Surrogate-model predictions

tetragonal ZrO2 (P42/nmc), Pd hopping between interstitial positions, q = 0 | estimated r2SCAN | migration barrier: 1.32 eV
sinoite (Si2N2O), substitutional Ga impurity at the Si site next to vanadium in an interstitial position | ML-HSE06 | association energy (energy cost of separating the pair) for Ga_Si (q = -1) + vanadium_i (q = -1) ⇌ (Ga_Si–vanadium_i) (q = -2): -0.35 eV
monoclinic HfO2, substitutional Nb impurity at the Hf site next to Cr in an interstitial position | ML-predicted HSE06 (remark: shallow levels aren't counted) | (-3/-2) defect level above the top of the valence band: 5.61 eV
zincblende GaP (F-43m), Pt hopping between interstitial positions, q = 0 | ML-predicted r2SCAN | migration barrier: 0.71 eV
zincblende Si0.5Ge0.5 (F-43m), Cu in an interstitial position next to vanadium in an interstitial position, ordered alloy phase | ML-estimated HSE06 (remark: shallow levels aren't counted) | (0/+1) defect level above the top of the valence band: 0.65 eV
Si-I, substitutional Ag impurity next to a substitutional F impurity | surrogate HSE06 | association energy (energy cost of separating the pair) for Ag_Si (q = 0) + F_Si (q = 0) ⇌ (Ag_Si–F_Si) (q = 0): 2.83 eV
alpha-Al2O3 (R-3c), substitutional Hf impurity at the Al site next to vanadium in an interstitial position | surrogate HSE06 (remark: shallow levels aren't counted) | (-2/-1) defect level above the top of the valence band: 7.68 eV
InGaZnO4 (P2/m), substitutional Mg impurity at the In site next to a substitutional P impurity at the Zn site, ordered alloy phase | surrogate HSE06 | association energy (energy cost of separating the pair) for neutral pair from neutral constituents: 2.91 eV
cubic ZnTe, substitutional Ag impurity at the Zn site next to H in an interstitial position | estimated HSE06 (remark: shallow levels aren't counted) | (-2/0) defect level above the top of the valence band: 1.64 eV
diamond (C), substitutional Te impurity next to Co in an interstitial position | ML-estimated HSE06 | association energy (energy cost of separating the pair) for Te_C (q = +2) + Co_i (q = +1) ⇌ (Te_C–Co_i) (q = +3): -2.23 eV
4H-SiC (P63mc), substitutional Ga impurity at the C site next to a substitutional O impurity at the C site | ML-predicted HSE06 (remark: shallow levels aren't counted) | (0/+1) defect level above the top of the valence band: 2.44 eV
zincblende GaAs (F-43m), P hopping between interstitial positions, q = +3 | ML-r2SCAN | migration barrier: 1.18 eV